# Values estimated by a neural network for known or invented materials (not first-principles results)

compound  symmetry  theory  result
trigonal MgO2H2(0001)/tetragonal NiF2(110) heterointerface  -  ML-r²SCAN+rVV10 with HSE06 band edges  valence band discontinuity ΔEv (positive if higher in MgO2H2) 3.24 eV
Rb2PRuCl9  C2/m  ML-r²SCAN+rVV10  mh 10.7 m_0
Mo3MgSr6O16  C2  ML-r²SCAN+rVV10  E_form -2.93 eV atom⁻¹
Zr10SiIr2Rh3  P-4m2  ML-r²SCAN  Drude plasma frequency 2.27 eV